A fitted model's guesses for known or invented materials (not first-principles results).

With ML-r2SCAN+rVV10 with HSE06 band edges, we obtain for substitutional N on the Se site (N_{Se}) in Cu2CdGeTe2Se2 (C2, No. 5) (remark: further charges may be stable) a (-1/0) charge transition level above the VBM of 0.02 eV. Calculations on substitutional N on the O site (N_{O}) in CaFe2O4-type SrSc2O4 with ML-r2SCAN with HSE06 band edges (remark: further charges may be stable) yield a (-1/0) charge transition level above the VBM of 1.93 eV. With ML-r2SCAN with HSE06 band edges, we obtain for Ca on the Ga site (Ca_{Ga}) in Ca3GaN3 (P2_1/c, No. 14) (remark: further charges may be stable) a (-1/0) charge transition level above the VBM of 0.70 eV. Calculations on interstitial H in ScPdSb (F-43m) with ML-r2SCAN with HSE06 band edges (remark: further charges may be stable) yield a (-1/0) charge transition level above the VBM of 0.08 eV. With ML-hybrid DFT (HSE06), we obtain for substitutional F on the O site (F_{O}) in Si4B3O11N (P-6, No. 174) (remark: further charges may be stable) a (-1/0) charge transition level above the VBM of 4.90 eV. With ML-r2SCAN with HSE06 band edges, we obtain for a vacant Zr site (Va_{Zr}) in CoInZrS3 (Cmcm, No. 63) (remark: further charges may be stable) a (-1/0) charge transition level above the VBM of 0.10 eV. With ML-hybrid DFT (HSE06), we obtain for interstitial N in Fe2AlN3 (Imm2) (remark: further charges may be stable) a (-1/0) charge transition level above the VBM of 1.88 eV. With ML-hybrid DFT (HSE06), we obtain for Al on the N site (Al_{N}) in Pr2AlO3N (P2_1/c, No. 14) (remark: further charges may be stable; 4f levels left out) a (-1/0) charge transition level above the VBM of 2.96 eV. Calculations on Fe on Mg's site in MgHgSe2 (P3m1) with ML-hybrid DFT (HSE06) (remark: further charges may be stable) yield a (-1/0) charge transition level above the VBM of 1.63 eV. Calculations on substitutional Fe on the In site (Fe_{In}) in InP (F-43m, No. 216) with ML-DD-RSH-CAM (remark: further charges may be stable) yield a (-1/0) charge transition level above the VBM of 0.73 eV. Calculations on substitutional Al on the Si site (Al_{Si}) in Cu2ZnSiTe4 (I-42m, No. 121) with ML-r2SCAN+rVV10 with HSE06 band edges (remark: further charges may be stable) yield a (-1/0) charge transition level above the VBM of 0.03 eV. With ML-r2SCAN with HSE06 band edges, we obtain for a vacant H site (Va_{H}) in ErHSe (P-6m2, No. 187) (remark: further charges may be stable; 4f levels left out) a (-1/0) charge transition level above the VBM of 2.29 eV.